1. tetragonal Pd$_{2}$Ir$_{2}$Ba (I4/mmm, #139), (101) slab: ML-r²SCAN workfunction 3.2 eV
2. tetragonal Ni$_{6}$VTa (P4/mmm, #123), (110) slab: ML-r²SCAN workfunction 4.5 eV